| Compound | Space group | Theory | Predicted band gap [eV] |
|---|---|---|---|
| Be₃₅AuO₃₆ | P3m1 | ML-r²SCAN | 0.84 |
| Au4Ga3In3 | R-3 | ML-r²SCAN | 0.00 |
| CsNiPO₂F₄ | C2 | ML-r2SCAN+U | 4.36 |
| Sr₃ZnGa₄O₁₀ | P4/n | ML-r²SCAN | 3.24 |